Estimates for ideal, clean interfaces

Q: What does estimated r²SCAN+rVV10 give for a bcc Cs(110)/cubic Laves phase PrMg$_2$(111) stack?
A: The work of separation is 0.54 J/m².

Task: estimate the estimated r²SCAN+rVV10 result for a monoclinic Ga$_2$Se$_3$(010)/cubic Rb$_2$O(110) stack.
Answer: work of separation 1.27 J/m²

Q: What does estimated r²SCAN+rVV10 give for Fd-3m C(100) on Fd-3m Y2Ti2O7(100)?
A: The work of separation is 1.67 J/m².

Q: What does estimated r²SCAN+rVV10 give for Pd-terminated PdCoO$_2$(0001) (delafossite structure) covered by Sn(100) (remark: this method has passed no lab check, and failed one on pairs that react)?
A: The work of separation is 3.87 J/m².